- SrP2 in P21/c, C on P's site: ML-HSE06 (remark: further charges may be stable) transition level above valence band (+1/0) 0.26 eV
- amorphous Mg88B8Y4 oxide: ML-r2SCAN+rVV10 (remark: a learned potential made the glass) formation energy -2.88 eV/atom
- Bi2Pb2Ba in I4/mmm: ML-r2SCAN+rVV10 energy of formation -0.41 eV/atom
- β-Al1.5In0.5O3/β-Al1.25Ga0.75O3 on β-Al0.5Ga1.5O3(−201): an ML model of a dielectric-dependent hybrid + SOC (remark: this method failed a lab check) electron barrier from the first layer into the second 0.10 eV